Machine-learning estimates, not calculations

surrogate HSE06 predicts that the B_W-Lu_W pair in 2H-WSe2 has a neutral binding energy of 1.33 eV.
ML-predicted r2SCAN predicts that Au(i)(+2) in monoclinic ZrO2 has a migration barrier of 3.17 eV.
estimated HSE06 gives Ga on P's site next to Mo on In's site in ZB InP (remark: shallow levels aren't counted) a charge transition level (+2/+1) below the conduction band minimum of 1.21 eV.
estimated HSE06 predicts that Y substituting for Hf adjacent to one O atom in an interstitial position in HfZrO4 [Pc] (an ordered alloy) has a binding energy (positive if they attract) (Y_Hf(-1) + O_i(0) → Y_Hf–O_i(-1)) of 0.28 eV.
ML-HSE06 gives Te on O's site next to a vacancy of Hf in baddeleyite-type HfO2 (remark: shallow levels aren't counted) a transition level for +4/+2 relative to the VBM of 1.59 eV.
ML-estimated HSE06 predicts that Sr substituting for Al next to a H_i interstitial in α-Al2O3 has an association energy for Sr_Al(+1) + H_i(+1) → Sr_Al–H_i(+2) of 0.38 eV.
ML-estimated r²SCAN predicts that vanadium migration by the interstitial mechanism in HfSiO4 [I41/amd] (zircon-type, charge +3) has a migration barrier of 0.69 eV.
ML-predicted HSE06 predicts that the +2 state of interstitially diffusing Ru in orthorhombic Si2N2O has a migration barrier of 0.87 eV.
ML-predicted HSE06 predicts that a nearest-neighbor pair of Cl at an O site and Cl at an O site in cubic Y2O3 [Ia-3] (remark: shallow levels aren't counted) has a ε(+4/+2) − E_V of 0.13 eV.
ML-HSE06 predicts that the Be_i-Na_i pair in α-quartz SiO2 (remark: shallow levels aren't counted) has a transition level above valence band (+1/-1) of 6.78 eV.
ML-estimated HSE06 gives a Se atom occupying an O site next to a Se_O substitution in bixbyite In2O3 a binding energy (positive if they attract) (Fermi level at mid-gap) of 0.89 eV.
ML-predicted HSE06 predicts that S in interstitial configuration carrying total charge -2 in CaF2 (fluorite-type) has an activation energy for migration of 1.1 eV.
ML-HSE06 predicts that Ca at a Sn site next to La in place of one Sn atom in rutile SnO2 [P42/mnm] has a binding energy (positive if they attract) (between neutral defects) of 1.4 eV.
estimated HSE06 predicts that a complex of a nitrogen atom occupying a phosphorus site and an extra, interstitial nickel atom in zinc-blende GaP has a neutral binding energy of 0.29 eV.
ML-estimated HSE06 gives a nearest-neighbor pair of a sulfur atom occupying a nitrogen site and magnesium substituting for silicon in beta-Si3N4 (remark: shallow levels aren't counted) a E(+2/+1) − E_VBM of 0.05 eV.
surrogate HSE06 gives the W_Si-Li_i pair in diamond cubic Si [Fd-3m] (remark: shallow levels aren't counted) a transition level above valence band (+2/+1) of 0.37 eV.
ML-predicted r2SCAN gives Si_int in the +2 charge state in rhombohedral LaAlO3 a migration barrier of 1.83 eV.
ML-HSE06 predicts that phosphorus on the oxygen site next to a Re_Cu substitution in Cu2O [Pn-3m] has a stabilization energy of the pair in P_O(-1) + Re_Cu(+2) → P_O–Re_Cu(+1) of 1.78 eV.
surrogate r2SCAN gives Si in interstitial configuration, q = 0 in zinc-blende AlAs a hopping barrier for long-range diffusion of 0.9 eV.
estimated r2SCAN gives S on Ta moving with a neighbouring V_Ta in bcc Ta a migration barrier of 1.02 eV.
ML-predicted r2SCAN gives Mn on interstitial sites with charge 0 in quartz-type GeO2 a kinetic barrier to long-range diffusion of 0.3 eV.
ML-estimated r2SCAN predicts that Hf(Al) diffusing via V(Al) in the -2 charge state in AlN [P63mc] (wurtzite) has a migration energy of 2.68 eV.
ML-estimated HSE06 predicts that a complex of an interstitial H atom and the Mn_Ti substitutional defect at nearest-neighbour separation in anatase TiO2 [I41/amd] has a binding energy (positive if they attract) (between neutral defects) of 1.54 eV.
ML-HSE06 gives interstitial F next to interstitial H in rock-salt MgO a binding energy (positive if they attract) (F_i(-1) + H_i(-1) → F_i–H_i(-2)) of -0.15 eV.